Estimates for ideal, clean interfaces

estimated r²SCAN+rVV10 run on Pm-3m VTc(110) on P42/mnm GeO2(100) (remark: this method failed a lab check: work of separation) finished: ideal work of separation = 3.7 J m⁻²
estimated r²SCAN+rVV10 run on Pm-3m HoTl(111) on Pm-3m Cu3Au(100) finished: ideal work of separation = 2.7 J m⁻²
estimated r²SCAN+rVV10 run on film of Pd(111) on C49-type TiSi₂(010) (remark: this method has passed no lab check, and failed one on pairs that react) finished: ideal work of separation = 4.6 J m⁻²
estimated r²SCAN+rVV10 run on cubic TbAs(100)/orthorhombic SrHfO₃(101) junction (remark: this method failed a lab check: work of separation) finished: ideal work of separation = 1.7 J m⁻²